# Output of a DFT surrogate for real and hypothetical materials

* iron gallium chromium oxide (Fe₂GaCrO₆) [Cm, no. 8], (010) facet: ML-r2SCAN+U ionisation energy 5.77 eV
* Sr2Li3CaAs3 [P21212], (012) surface: ML-r2SCAN+rVV10 ionisation energy 3.44 eV
* AgScSe2 [I41/amd], (001) surface: ML-DFT-r2SCAN ionisation energy 5.05 eV
* silver vanadium tungsten oxide (AgVWO₆) [P1̄, no. 2], (001) facet: ML-DFT-r2SCAN ionisation energy 6.54 eV
* Be₂TiAl₂GeO₈ [P2₁/c, no. 14], (010) facet: ML-r2SCAN+U ionisation energy 5.99 eV
* Cu₂CdSiSe₂S₂ [Cm, no. 8], (201) facet: ML-DFT-r2SCAN ionisation energy 5.20 eV
* MgBeSe2 [I-42d], (112) surface: ML-r2SCAN+rVV10 ionisation energy 6.30 eV
* C₉H₁₈N₄O₅ [P2₁, no. 4], (100) facet: ML-r2SCAN+D4 ionisation energy 5.57 eV
* Be₄TeMo₃O₁₆ [Cc, no. 9], (201) facet: ML-DFT-r2SCAN ionisation energy 8.05 eV
* Zr₂Sc₂Ta₂Tl₂O₁₃ [P1̄, no. 2], (11̄0) facet: ML-DFT-r2SCAN ionisation energy 6.17 eV
* yttrium magnesium chromium selenide (Y₉MgCr₃Se₁₉) [P1̄, no. 2], (010) facet: ML-DFT-r2SCAN ionisation energy 5.22 eV
* scandium copper tungsten oxide (ScCuW₂O₈) [P1̄, no. 2], (100) facet: ML-DFT-r2SCAN ionisation energy 5.35 eV
* (ClI)(I2) [P-1], (001) surface: ML-r2SCAN+rVV10 ionisation energy 6.32 eV
* NaOH [P2₁/m, no. 11], (103) facet: ML-r2SCAN+rVV10 ionisation energy 4.68 eV
* Ge3(PO4)2·8H2O [C2/c], (010) surface: ML-r2SCAN+rVV10 ionisation energy 7.20 eV
* Fe₂SiO₄ [R3m, no. 160], (112̄0) facet: ML-DFT-r2SCAN ionisation energy 4.50 eV
* La3SbO7 [Cmcm], (010) surface: ML-DFT-r2SCAN ionisation energy 4.86 eV
* LaSbS₃ [Pnma, no. 62], (100) facet: ML-DFT-r2SCAN ionisation energy 5.56 eV
* potassium silver copper sulfide (KAgCu₆S₄) [P3̄m1, no. 164], (0001) facet: ML-r2SCAN+rVV10 ionisation energy 3.36 eV
* BeZnSi₂As₄ [I4̄, no. 82], (100) facet: ML-DFT-r2SCAN ionisation energy 5.11 eV
* strontium aluminum nitride (Sr₃AlN₃) [P6₃/m, no. 176], (0001) facet: ML-r2SCAN+rVV10 ionisation energy 3.49 eV
* calcium gallium nitride (Ca₃GaN₃) [P2₁/c, no. 14], (111̄) facet: ML-r2SCAN+rVV10 ionisation energy 2.89 eV
* NaNi(SO₄)Br [C2/c, no. 15], (100) facet: ML-r2SCAN+U ionisation energy 7.32 eV
* CdC2O2N2H6Cl2 [P-1], (010) surface: ML-r2SCAN+rVV10 ionisation energy 7.18 eV